- a-Ga–As–Se (9 at.% Ga, 23 at.% As and 68 at.% Se): ML-HSE (remark: a learned potential made the glass) predicted gap without tail states 2.03 eV